A fitted model's guesses:

Crystal & Functional & Remark & Young's modulus [GPa] \\
\hline
a-As-In-Ta (42 at.% In and 16 at.% Ta, balance As) & ML-r2SCAN+rVV10 & a learned potential made the glass & 54 \\
a-Bi-Te-As-In (29 at.% Te, 20 at.% As and 17 at.% In, balance Bi) & ML-r2SCAN+rVV10 & a learned potential made the glass & 29.0 \\